Output of a DFT surrogate for real and hypothetical materials (not calculations)

| crystal | symmetry | case | functional | remark | result |
|---|---|---|---|---|---|
| interface of KTaxNb1−xO3 (x = 0.25) with SrTiO3 (substrate: Sr0.5Pb0.5HfO3(001)) | - | - | an ML model of a dielectric-dependent hybrid with spin–orbit coupling | this method failed a lab check | hole barrier from the first layer into the second layer -0.12 eV |
| LiY4Ge2AuS10 | Cm | - | ML-r2SCAN+rVV10 | - | estimated band gap 1.79 eV |
| AuTl6H3Br2 | C2/m | - | ML-HSE06 | - | estimated band gap 1.13 eV |
| cubic K3OI (110) grown on cubic Si (111), fit 3 | - | - | ML-r2SCAN+rVV10 with HSE06 band edges | - | hole barrier from the film into the substrate -0.06 eV |
| ScCu4B | P6/mmm | (10-12) surface | ML-r2SCAN | - | work function φ 4.16 eV |
| NiK2H6 | P2221 | - | ML-HSE06 | - | estimated band gap 4.48 eV |
| CsTbGeAs2 | P-1 | (-221) surface | ML-r2SCAN+rVV10 | - | surface energy σ 0.49 J/m^2 |
| Rh3Pd6Sn2Ta | C2 | - | ML-r2SCAN | - | E_f -0.42 eV/atom |
| ScY3Se6 | Cm | - | ML-r2SCAN | - | effective mass (holes) 0.60 m_0 |
| CdLuF5 | C2/c | Zr on Lu's site | ML-DD-RSH-CAM | further charges may be stable | donor level (+/0) above Ev 8.49 eV |
| URh4Au | F-43m | (100) surface | ML-r2SCAN | - | surface energy σ 2.01 J/m^2 |
| ScCeS6 | Pm | - | ML-r2SCAN+rVV10 | - | directionally averaged lattice thermal conductivity κl at room temperature for a monoisotopic composition (Peierls–Boltzmann equation, r2SCAN) 3.8 W/m·K |
| Ni2BeK3Sb3 | Pna21 | vacant beryllium site (Vac_Be) | ML-HSE06 | further charges may be stable | acceptor level (0/-) above Ev 0.47 eV |
| K3CuO2 | Ibam | - | ML-r2SCAN | - | bulk modulus B 35.3 GPa |
| interface of InxGa1−xAs (x = 0.8125) with In0.6875Al0.125Ga0.1875As (substrate: In0.75Al0.25As(001)) | - | - | ML-HSE06 with spin–orbit coupling | this method failed a lab check | hole barrier from the first layer into the second layer 0.07 eV |
| W5Si3/Si (001) | - | - | ML-r2SCAN | - | interface energy 1.54 J/m^2 |
| Ba3Al2TlN5 | Pnma | - | ML-HSE06 | - | high-frequency dielectric constant ε∞ 6.01 |
| a-Al0.9Sm0.1O1.5 on 4H-SiC | - | - | ML-r2SCAN with hybrid band edges | a learned potential made the glass; this method failed a lab check; 4f levels left out | electron tunneling barrier 0.98 eV |
| CuP(WO3)2 | R-3 | - | ML-r2SCAN+U | - | estimated band gap 1.21 eV |
| TaSc15Lu16O48 | R3 | - | ML-r2SCAN | - | estimated band gap 0.71 eV |
| scandium molybdate | Ia-3d | interstitial hydrogen atom (H_i) | an ML model of the study of a defect (r2SCAN, against HSE06's band edges) | further charges may be stable | formation energy of the defect with the Fermi level at mid-gap, under growth conditions that favour it -0.02 eV |
| K2SnCl4 | Cc | - | ML-r2SCAN+rVV10 | - | estimated band gap 3.60 eV |
| cubic TiN (100) on a cubic Sc4C3 (110) substrate | - | - | ML-r2SCAN+rVV10 with HSE06 band edges | this method failed a lab check | n-type barrier height 0.73 eV |
| Zn2HgSe3 | Cc | promethium replacing mercury (Pm_Hg) | ML-HSE06 | further charges may be stable; 4f levels left out | donor level (+/0) above Ev 1.43 eV |